ScIrGa (Pnma), (101) surface | ML-r²SCAN | γ_surf 1.45 J/m2
ScRu contact on CdS (0001) | ML-r2SCAN with HSE06 band edges (remark: this method failed a lab check) | electron Schottky barrier -0.29 eV